{"formula": "LaHfAl", "sg": "P6_3/mmc", "xc": "ML-r2SCAN meta-GGA", "ε2^inter(0.5 eV)": 50}
{"formula": "Rh4GaAs3", "sg": "Imm2", "xc": "ML-r2SCAN meta-GGA", "ε2^inter(0.75 eV)": 24}
{"formula": "HfVCl6", "sg": "R3", "xc": "ML-r2SCAN+U", "net magnetic moment μ [μB/atom]": 0.00}
{"formula": "Mo2Ni5Sn", "sg": "P2/m", "xc": "ML-r2SCAN meta-GGA", "crystal density [g cm⁻³]": 10}
{"formula": "MnNiGa4", "sg": "I4_1/amd", "xc": "ML-r2SCAN meta-GGA", "Young's modulus [GPa]": 124}
{"formula": "BaIn2Te4", "sg": "I422", "case": "Ba on Te's site, in the growth that favours it most", "xc": "ML-r2SCAN+rVV10 with HSE06 band edges", "remark": "further charges may be stable", "defect formation energy at the valence band maximum (q = 0) [eV]": 3.1}
{"formula": "AgMoSbO6", "sg": "P-31c", "xc": "ML-r2SCAN meta-GGA", "phonon free energy Fph(600 K) [meV/atom]": -65}
{"formula": "K2PH3", "sg": "C2/m", "xc": "ML-r2SCAN meta-GGA", "predicted min. direct gap (incl. SOC) [eV]": 2.5}
{"formula": "cubic GeTe (100) with a cubic Xe (110) overlayer", "xc": "ML-r2SCAN+rVV10", "shortest interfacial contact distance [Å]": 3.9}
{"formula": "Sr2NiGaN", "sg": "P4/mmm", "xc": "ML-r2SCAN+rVV10", "localized surface plasmon resonance quality factor −ε1/ε2 at 633 nm": 0.5}
{"formula": "Y3WO6(BO3)", "sg": "P6_3", "xc": "ML-r2SCAN meta-GGA", "phonon free energy Fph(600 K) [meV/atom]": -29}
{"formula": "kesterite-type Cu2ZnGeTe4", "case": "Mg_Cu, growth conditions most conducive to defect formation", "xc": "ML-r2SCAN+rVV10 with HSE06 band edges", "remark": "further charges may be stable", "defect formation energy at the valence band maximum (q = 0) [eV]": 0.8}